Bi2CuCoO6 (P21/c)
functional: ML-r²SCAN+U
hole effective mass m_p*: 2.01 m0

Al2Y13 (P-1)
functional: ML-r2SCAN
estimated band gap E_g: 0.00 eV

In4Bi2O9 (Pbam), Si-for-In substitution (Si_In)
functional: ML-DD-RSH-CAM
remark: further charges may be stable
(+/0) charge transition level above the VBM: 4.25 eV

CrI2·2H2O (C2/m), neutral I vacancy, I-rich
functional: ML-r2SCAN
ΔE_f: 2.13 eV

ErAu2/4H-SiC(000-1) metal-semiconductor junction
functional: ML-r²SCAN with HSE06 band edges
remark: this method failed a lab check; 4f levels left out
Schottky barrier to the conduction band: 2.38 eV

Li2GeTe3 (Imm2), missing Li atom (v_Li), in the growth regime where the defect forms most readily
functional: ML-r²SCAN+rVV10 with HSE06 band edges
remark: further charges may be stable
formation energy ΔE_f with the Fermi level at the center of the bandgap: 0.64 eV

Gd12GeO20 (I23), Li interstitial (Li_i)
functional: an ML model of the study of a defect (r²SCAN, against HSE06's band edges, with one trapped carrier's self-interaction removed)
remark: further charges may be stable
defect formation energy E_f (E_F at midgap, most favorable chemical potentials): 0.54 eV

GaAs0.25Sb0.75/AlAs0.3125Sb0.6875 on InP(001)
functional: ML-HSE06 + spin-orbit coupling
remark: this method failed a lab check
ΔE_c (AlAs0.3125Sb0.6875 relative to GaAs0.25Sb0.75): 0.20 eV

CaMgP2Se6 bilayer
functional: ML-r²SCAN+rVV10
remark: this method failed a lab check
interlayer separation energy: 0.222 J m⁻²

LaNS (Pnma), Br-for-S substitution (Br_S)
functional: ML-DD-RSH-CAM
remark: further charges may be stable
(+/0) charge transition level above the VBM: 1.69 eV

KTaO3/SrTi0.75Ge0.25O3 on SrTiO3(001)
functional: an ML model of a dielectric-dependent hybrid + spin-orbit coupling
remark: this method failed a lab check
ΔE_v (KTaO3 relative to SrTi0.75Ge0.25O3): -0.43 eV

AlP/Al0.4375Ga0.5625As0.5625Sb0.4375 on InAs(001)
functional: ML-HSE06 + spin-orbit coupling
remark: this method failed a lab check
ΔE_v (AlP relative to Al0.4375Ga0.5625As0.5625Sb0.4375): -0.67 eV

AuNI (Cmcm)
functional: ML-r²SCAN+rVV10
modulus of elasticity in shear: 9.2 GPa

Cr9C7N2 (Amm2)
functional: ML-r2SCAN
plasma energy: 3.22 eV

La4ZnN3 (P6_3/mmc), neutral missing Zn atom (v_Zn), Zn-rich growth conditions
functional: ML-r2SCAN
ΔE_f: 0.71 eV

SnZrNiS3 (Cmcm)
functional: ML-PBEsol + spin-orbit coupling
room-temperature resistivity: 92 μΩ-cm